Estimated by a model fitted to DFT

Q: What does ML-r2SCAN+rVV10 give for a film of tetragonal TiAl₃(112) on cubic ScPd₃(111)?
A: The interfacial work of separation is 3.8 J/m^2.

Task: estimate the ML-r2SCAN+rVV10 result for a film of face-centered cubic Al(100) on β-SiB₃(110) (remark: this method failed a lab check: work of separation).
Answer: interfacial work of separation 2.3 J/m^2

Q: What does ML-r2SCAN+rVV10 give for a film of CrSi2-type TaGe₂(10-11) on hexagonal NbSi₂(0001)?
A: The interfacial work of separation is 2.9 J/m^2.

Task: estimate the ML-r2SCAN+rVV10 result for a film of monoclinic Cu₂SiSe₃(010) on tetragonal CuGaS₂(110).
Answer: interfacial work of separation 1.2 J/m^2

Q: What does ML-r2SCAN+rVV10 give for I4/mcm CuAl2(211) on Cmcm ScGe(010)?
A: The interfacial work of separation is 2.2 J/m^2.

Task: estimate the ML-r2SCAN+rVV10 result for a film of hexagonal SrPd₅(10-10) on tetragonal NbP(001).
Answer: interfacial work of separation 4.5 J/m^2

Q: What does ML-r2SCAN+rVV10 give for a film of D03-ordered Fe₃Al(110) on hexagonal Mg(0001)?
A: The interfacial work of separation is 2.1 J/m^2.

Q: What does ML-r2SCAN+rVV10 give for a film of 3C-Ag(110) on tetragonal Nb₅Ge₃(110)?
A: The interfacial work of separation is 2.5 J/m^2.

Task: estimate the ML-r2SCAN+rVV10 result for a film of trigonal Ta₂C(10-10) on hexagonal WB₂(10-12).
Answer: interfacial work of separation 5.3 J/m^2

Q: What does ML-r2SCAN+rVV10 give for a film of tetragonal Ta₂B(001) on t-ZrO₂(001) (remark: this method failed a lab check: work of separation)?
A: The interfacial work of separation is 2.3 J/m^2.

Q: What does ML-r2SCAN+rVV10 give for a film of face-centered cubic Pd(100) on TiO₂(112) (I4₁/amd) (remark: this method failed a lab check: work of separation)?
A: The interfacial work of separation is 1 J/m^2.

Task: estimate the ML-r2SCAN+rVV10 result for a film of hexagonal YSi₂(10-10) on trirutile ZnSb₂O₆(101) (remark: this method failed a lab check: work of separation).
Answer: interfacial work of separation 1.9 J/m^2

Q: What does ML-r2SCAN+rVV10 give for a film of cubic Fe(110) on cubic ZrRh₃(110)?
A: The interfacial work of separation is 4.7 J/m^2.

Task: estimate the ML-r2SCAN+rVV10 result for a film of cubic K₂SiF₆(110) on cubic SiGe(110).
Answer: interfacial work of separation 0.3 J/m^2

Q: What does ML-r2SCAN+rVV10 give for a film of tetragonal YSi₂(103) on cubic CuBr(110) (remark: this method failed a lab check: work of separation)?
A: The interfacial work of separation is 0.8 J/m^2.

Task: estimate the ML-r2SCAN+rVV10 result for a film of MgCu2-type YPt₂(110) on rhombohedral MoS₂(0001) (remark: this method failed a lab check: work of separation).
Answer: interfacial work of separation 1.4 J/m^2